These calculated values have been blurred a little, so none is exact

| crystal | symmetry | case | method | remark | result |
|---|---|---|---|---|---|
| monoclinic HfO2 | - | complex of substitutional Sr on the Hf sublattice and Ti substituting for Hf | approximate HSE06 | the host may rearrange around Sr_Hf–Ti_Hf(0) | 0/-2 ionization level above the VBM 1.69 eV |
| bulk hexagonal BN | - | 1NN complex of C occupying one N site with the Mg_B substitutional defect | approximate HSE06 | C_N–Mg_B(-1) has rearranged away from the named sites | thermodynamic 0/-1 level above the valence band 2.16 eV |
| bixbyite Y2O3 | - | H_i-H_i complex | approximate HSE06 | - | transition level above valence band (+2/0) 2.63 eV |
| cubic Sc2O3 | Ia-3 | N_O substitution | approximate HSE06 | - | ε(0/-1) − E_V 2.28 eV |
| 4H-SiC | P63mc | S on C's site next to vanadium (V, which isn't a vacancy) on Si's site | approximate hybrid DFT (HSE06) | - | transition level above valence band (+1/0) 2.53 eV |
| wurtzite AlN | - | Y replacing an Al atom next to a vacancy on the Al site | approximate HSE06 | Y_Al–v_Al can rearrange into a lower defect | ε(-2/-3) referenced to the valence band edge 2.71 eV |
| monoclinic ZrO2 | - | one Nb atom in place of a host Zr atom and the La-on-Zr substitution side by side | approximate HSE06 | - | energy of the -1/-2 transition above the valence band top 4.64 eV |
| α-quartz SiO2 | - | Ga_Si-H_i complex | approximate HSE06 | - | transition level above valence band (+1/0) 0.1 eV |
| sinoite (Si2N2O) | - | complex of an Al_Si substitution and a V_O vacancy | approximate HSE06 | at or just beyond a band edge in HSE06 | -1/-2 level, VBM-referenced 7.23 eV |
| wurtzite ZnO | - | nearest-neighbor pair of a Sn_Zn substitution and Si in place of one Zn atom | approximate HSE06 | Si_Zn–Sn_Zn(+4) may not be converged | E(+4/+2) − E_VBM 0.89 eV |
| alpha-quartz GeO2 | P3121 | vacancy of Ge next to interstitial H | approximate HSE06 | v_Ge–H_i can rearrange into a lower defect | 0/-1 thermodynamic level (from VBM) 2.64 eV |
| HfZrO4 | Pc | complex of tantalum on the hafnium site and the hafnium vacancy, an ordered alloy | approximate HSE06 | Ta_Hf–v_Hf(-4) may not be converged | transition level above valence band (-3/-4) 4.87 eV |
| α-GaN | - | As_N substitutional defect and one Al atom in place of a host Ga atom on neighbouring sites | approximate HSE06 | - | +2/+1 charge-state transition energy above the VBM 0.4 eV |
| diamond | - | nearest-neighbour configuration of the Mg-on-C substitution and As on the C sublattice | approximate HSE06 | - | transition level for 0/-1 relative to the VBM 3.28 eV |
| beta-Si3N4 | - | O on N's site | approximate HSE06 | the host may rearrange around O_N(-1); the host may rearrange around O_N(-3); some electrons of O_N(-3) may be the host's own | ε(-1/-3) above the valence band maximum 5.42 eV |
| rock-salt MgO | - | vacancy of Mg next to a vacancy of O | approximate HSE06 | - | -1/-2 thermodynamic level (from VBM) 5.06 eV |